Machine-learning estimates, not calculations

{"compound": "c-In2O3", "system": "Re_In-Ge_In pair", "method": "ML-estimated hybrid DFT (HSE06)", "remark": "shallow levels aren't counted", "Ec − ε(+5/+4) [eV]": 1.61}
{"compound": "cubic CaF2", "space_group": "Fm-3m", "system": "W_Ca-Na_Ca pair", "method": "ML-hybrid DFT (HSE06)", "pair binding energy (neutral pair from neutral constituents, energy cost of separating the pair) [eV]": 6.01}
{"compound": "rock-salt TaC", "system": "diffusion of the Al_C-Vac_C complex", "method": "surrogate DFT (r2SCAN)", "migration barrier [eV]": 4.25}
{"compound": "monoclinic HfO2", "system": "In_Hf-C_Hf pair", "method": "ML-hybrid DFT (HSE06)", "remark": "shallow levels aren't counted", "ε(0/−1) − Ev [eV]": 1.16}
{"compound": "β-Si3N4", "space_group": "P63/m", "system": "Ag on Si's site next to C on N's site", "method": "estimated hybrid DFT (HSE06)", "remark": "shallow levels aren't counted", "ε(+2/+1) − Ev [eV]": 0.34}
{"compound": "c-Si", "system": "Pd_Si-As_Si pair", "method": "ML-hybrid DFT (HSE06)", "pair binding energy (As_Si^• + Pd_Si^× → (As_Si–Pd_Si)^•, energy cost of separating the pair) [eV]": 0.46}
{"compound": "sinoite (Si2N2O)", "system": "Cr_i-Fe_Si pair", "method": "ML-predicted hybrid DFT (HSE06)", "pair binding energy (Fe_Si′ + Cr_i^• → (Fe_Si–Cr_i)^×, energy cost of separating the pair) [eV]": 1.81}
{"compound": "θ-Al2O3", "system": "Te_O-In_Al pair", "method": "surrogate hybrid DFT (HSE06)", "pair binding energy (In_Al^× + Te_O^••• → (In_Al–Te_O)^•••, energy cost of separating the pair) [eV]": 0.44}
{"compound": "β-Ga2O3", "system": "diffusion of the Ni_Ga-Vac_Ga complex, charge state -2", "method": "surrogate DFT (r2SCAN)", "migration barrier [eV]": 2.41}
{"compound": "zinc-blende ZnSe", "system": "iron interstitial migration, charge state +1", "method": "estimated DFT (r2SCAN)", "migration barrier [eV]": 0.37}
{"compound": "2H-MoS2", "space_group": "P63/mmc", "system": "N on S's site next to interstitial Ni", "method": "estimated hybrid DFT (HSE06)", "pair binding energy (N_S^× + Ni_i^• → (N_S–Ni_i)^•, energy cost of separating the pair) [eV]": 0.7}
{"compound": "fcc Au", "system": "diffusion of the Zr_Au-Vac_Au complex", "method": "surrogate DFT (r2SCAN)", "migration barrier [eV]": 1.02}
{"compound": "monoclinic ordered Hf0.5Zr0.5O2", "space_group": "Pc", "system": "La_Zr-B_Zr pair, ordered arrangement of the alloy atoms", "method": "ML-estimated hybrid DFT (HSE06)", "pair binding energy (Fermi level in the middle of the gap, energy cost of separating the pair) [eV]": 0.53}
{"compound": "Ge-I", "system": "interstitial vanadium atom neighboring an interstitial nickel atom", "method": "estimated hybrid DFT (HSE06)", "pair binding energy (Fermi level in the middle of the gap, energy cost of separating the pair) [eV]": 0.33}
{"compound": "cubic BAs", "system": "Cl_i-Ta_B pair", "method": "ML-predicted hybrid DFT (HSE06)", "remark": "shallow levels aren't counted", "ε(+2/+1) − Ev [eV]": 0.12}
{"compound": "hexagonal La2O3", "space_group": "P-3m1", "system": "Si_La-Si_La pair", "method": "ML-predicted hybrid DFT (HSE06)", "pair binding energy (Si_La′ + Si_La^• → (Si_La–Si_La)^×, energy cost of separating the pair) [eV]": 0.74}